Surrogate-model predictions

Task: estimate the ML-estimated r2SCAN+rVV10 result for a film of P6/mmm YB₂(101̄1) on P3̄m1 CaZn₂As₂(0001) (remark: this method failed a lab check: work of separation).
Answer: interface separation energy 1.59 J/m2

Q: What does ML-estimated r2SCAN+rVV10 give for a film of Cd(0001) on LaPO₄(010) (remark: this method failed a lab check: a work of adhesion's change between two substrates)?
A: The work of interfacial separation per unit area is 0.35 J/m2.

Task: estimate the ML-estimated r2SCAN+rVV10 result for Fddd Sc2S3(001) on P-3m1 Ge2Sb2Te5(0001).
Answer: interface separation energy 0.4 J/m2

Task: estimate the ML-estimated r2SCAN+rVV10 result for a film of CuAu(101) on Ti-terminated Ti₅Si₃(0001) (remark: this method has passed no lab check, and failed one on pairs that react).
Answer: work of interfacial separation per unit area 3.41 J/m2

Task: estimate the ML-estimated r2SCAN+rVV10 result for a film of Pnma Cr₃C₂(001) on P4₂/mnm IrO₂(110).
Answer: interface separation energy 4.03 J/m2

Q: What does ML-estimated r2SCAN+rVV10 give for Fm-3m Cu(100) on Cmce Ba5Sb4(100) (remark: this method failed a lab check: work of separation)?
A: The interface separation energy is 1.65 J/m2.

Task: estimate the ML-estimated r2SCAN+rVV10 result for P63/mmc Os(10-10) on Pnma CaSnO3(010) (remark: this method failed a lab check: work of separation).
Answer: interface separation energy 2.23 J/m2

Q: What does ML-estimated r2SCAN+rVV10 give for a film of I4/mcm CoSn₂(101) on P4₂/nmc HfO₂(001) (remark: this method failed a lab check: work of separation)?
A: The interface separation energy is 0.47 J/m2.